Approximate values: calculated results with some random noise added.

The short answer is that the approximate r2SCAN+rVV10 interfacial cleavage energy for the CuAu(101)/LaB₆(111) (calcium hexaboride type) interface is about 1.6 J m-2.
The approximate r2SCAN+rVV10 functional places the interfacial cleavage energy for the Sn(100)/HfSiO₄(101) (zircon type) interface (remark: this method failed a lab check: a work of adhesion's change between two substrates) at 0.6 J m-2.
The work of separation (WoS) that approximate r2SCAN+rVV10 assigns to Im3̄m Nb(110) on a Pnma LaLuO₃(100) substrate (remark: this method failed a lab check: work of separation) is about 1.82 J m-2.
What does approximate r2SCAN+rVV10 give for the interfacial cleavage energy of Tl(0001) on TiSi2(001) (C49 structure)? 1.2 J m-2.
In approximate r2SCAN+rVV10, the work of separation (WoS) associated with P6₃/mmc MnBi(101̄1) on a P6₃mc BeO(112̄0) substrate (remark: this method failed a lab check: work of separation) is 0.80 J m-2.
If you need the work of separation (WoS) for I4/mmm Ca₄Sb₂O(001) on a Pnnm CaBr₂(010) substrate, approximate r2SCAN+rVV10 gives 0.1 J m-2.
We report the approximate r2SCAN+rVV10 work of separation (WoS) for Cmcm BaPdS₂(110) on a F4̄3m ZnS(110) substrate as about 0.00 J m-2.
The entry for C2/m Ni₃Sn₄(100) on a Pnma Sr₂Ge(001) substrate (remark: this method failed a lab check: work of separation) records the approximate r2SCAN+rVV10 work of separation (WoS) as about 1.31 J m-2.
As for Cc BiScO₃(010) on a Fddd Ag₂SeO₄(011) substrate, the work of separation (WoS) with approximate r2SCAN+rVV10 comes out at about 1.42 J m-2.
